Estimates for ideal, clean interfaces

Compound  Theory  Interfacial work of separation [J/m2]
KErS2(10-14) [R-3m] on BeS(110) [F-43m]  ML-estimated r2SCAN+rVV10  0.4
SnF3(100) [Fm-3m] on ZnFe2O4(100) [Fd-3m]  ML-estimated r2SCAN+rVV10  1.4